These calculated values have been blurred a little, so none is exact.

With exchange and correlation described by approximate HSE06, the Em along [0 0 1] for V_N-mediated P_N diffusion in β-silicon nitride (P63/m, No. 176, q = +1) (remark: At the highest saddle the closed shell isn't the lowest electronic state) is 5.08 eV.
The table lists the approximate r2SCAN barrier to long-range migration in three dimensions for V_Ni-mediated Ru_Ni diffusion in fluorite-type nickel disilicide (Fm-3m, No. 225) (remark: The final single points moved r2SCAN's barrier by +0.33 eV, so it depends on the k-points, or on which electronic state a run finds; In r2SCAN the search met a form with two or more host atoms on other elements' sites, 2.3 eV under the path's top; The r2SCAN search in 96 sites also met a path whose top is at only about 3.0 eV) as 4.30 eV.
As for V_Au-mediated Cu_Au diffusion in fcc gold (Fm-3m, No. 225), the barrier to long-range migration in three dimensions with approximate r2SCAN comes out at 0.0 eV.
The approximate r2SCAN data give the Em along [0 0 1] for He migration by the interstitial mechanism in GeO2 (P3121, α-quartz, charge 0) as 0.19 eV.
Q: What is the approximate r2SCAN barrier to long-range migration in three dimensions for interstitial platinum diffusion in zinc blende indium phosphide (F-43m, No. 216, q = +1, unpaired electrons: 1)? A: 1.0 eV.
Result for Sn migration by the interstitial mechanism in YF3 (Pnma, orthorhombic, charge 0), approximate r2SCAN level, Em along [0 1 0]: 0.71 eV.
With exchange and correlation described by approximate r2SCAN, the Em along [0 1 0] for interstitial nitrogen diffusion in ordered crystalline IGZO (P2/m, No. 10, q = +3) is 0.76 eV.
